Sr$_2$ZrSe$_4$ (I4/mmm)
functional: ML-r2SCAN and r2SCAN+rVV10
static dielectric constant ε$_0$: 49.3

B$_{13}$Fe$_3$ (Amm2)
functional: ML-r²SCAN
predicted E$_{gap}$: 0.00 eV

non-crystalline Zr$_{0.58}$Y$_{0.42}$O$_x$
functional: ML-r2SCAN+rVV10
remark: a learned potential made the glass
Young's modulus of elasticity: 130 GPa

non-crystalline Ge–Si–As–Te–S (20 at.% Ge, 14 at.% Si, 32 at.% As, 6 at.% Te and 28 at.% S)
functional: ML-r2SCAN+D3
remark: a learned potential made the glass
formation energy E$_f$: -0.13 eV/atom

Ti$_3$WN$_6$ (R3), Ti vacancy hopping, ion charge: 3, path: the easiest
functional: ML-HSE06 on a learned potential's paths
diffusion energy barrier: 2.03 eV

C7H3N4I (P21)
functional: ML-r²SCAN
average linear thermal expansivity at T = 300 K: 22.9 10⁻⁶/K

MgAu$_2$F$_8$ (P2$_1$/c), Li incorporated on the Mg sublattice, at the chemical potential limit most favorable to the defect
functional: ML-r2SCAN with HSE06 band edges
remark: further charges may be stable
defect formation enthalpy with the Fermi energy at midgap: 0.39 eV

Fm-3m Cu(111) on top of P-6m2 InSe(0001)
functional: ML-r2SCAN+rVV10 with HSE06 band edges
remark: this method failed a lab check
Φ$_{Bn}$: -0.13 eV

HfF$_4$ (I4/mmm)
functional: ML-r2SCAN and r2SCAN+rVV10
high-frequency dielectric constant: 2.50

WFeCl$_5$ (2L)
functional: ML-r2SCAN+rVV10
remark: this method failed a lab check
interlayer separation energy: 0.214 J/m^2

non-crystalline Ge–As–Sb–S (23 at.% Ge, 12 at.% As, 41 at.% Sb and 24 at.% S)
functional: ML-HSE06
remark: a learned potential made the glass
predicted gap without tail states: 1.42 eV

BaY$_2$O$_4$ (Pnma), Ba-on-Y antisite, at the chemical potential limit most favorable to the defect
functional: ML-r2SCAN with HSE06 band edges
remark: further charges may be stable
defect formation enthalpy with the Fermi energy at midgap: 0.58 eV